Surrogate-model predictions

Formula; Symmetry; System; Method; Result
zinc-blende CdTe; F4̄3m; complex formed by a substitutional copper impurity at the cadmium site and a substitutional sulfur impurity at the tellurium site; ML-HSE06; binding energy of the complex (Cu_Cd⁰ + S_Te⁰ -> (Cu_Cd-S_Te)⁰, > 0 is attractive) 0.03 eV
polar orthorhombic HfO₂; Pca2₁; complex formed by a substitutional copper impurity at the hafnium site and a substitutional phosphorus impurity at the oxygen site; ML-predicted HSE06; binding energy of the complex (Cu_Hf⁻¹ + P_O⁺⁷ -> (Cu_Hf-P_O)⁺⁶, > 0 is attractive) 4.04 eV